Estimates, from a fitted model

# ML-estimated band gap [eV]; ML-estimated formation enthalpy [eV/atom]
Li3CeAs2 (lithium cerium arsenide) = 0.93, -1.10
Al0.3Ga0.7P3 (aluminum gallium phosphide) [R-3m, No. 166] = 1.35, -0.31
Hg(ScSe2)2 [Fd-3m] = 1.02, -1.41
Ag2.05Mn0.98Se0.04Sn0.99Te3.96 = 0.76, -0.24
Ge2SO = 1.86, -0.81
La0.99Na0.01FeS3 [R3c] = 0.63, -1.56
Sn5P8Au = 0.80, -0.14
Mg0.94Cd0.06S (magnesium cadmium sulfide) = 4.82, -1.68
ZrDy4Se4O4 = 1.22, -3.00
Nb3Pr7O18 [P1] = 3.71, -3.51
Cs3B6ClO10 = 6.76, -2.62
Cd8Se7O = 1.60, -0.75
Ba2TaScS6 (barium tantalum scandium sulfide) = 1.41, -1.98
Bi0.2Dy0.8VO4 (bismuth dysprosium vanadium oxide) = 3.07, -2.91
Sr2LaVO6 = 3.23, -3.22
Na2Co2Fe11.4Al0.6O21 = 1.77, -1.78
RhBr3 (rhodium bromide) = 1.50, -0.59
Nd2Ti4S11 (neodymium titanium sulfide) = 0.77, -1.73
Si0.15P0.85 = 0.98, -0.11
InFe7O12 (indium iron oxide) [P-1, No. 2] = 2.08, -1.71
Mg2SeS = 4.67, -1.64
VGeS3.4Se0.6 = 1.21, -0.64
AgZn2GaTe4 (silver zinc gallium telluride) = 1.46, -0.44
α-MnF4 = 2.64, -2.32
GaN0.75Sb0.25 = 0.95, -0.37
CrPb0.8Sn0.2O4 (chromium lead tin oxide) [P2_1/c, No. 14] = 2.20, -1.64
GaCoO3 [Pnma] = 2.02, -1.75
PrH6Se0.2C2.8O9 = 4.45, -1.55
Mg3MoS6 (magnesium molybdenum sulfide) = 2.02, -1.16
Nb4Mn7GeO22 = 2.06, -2.41
Hf0.4Ti1.6O4 (hafnium titanium oxide) = 3.22, -3.37
In2Ag2Te3S = 1.15, -0.35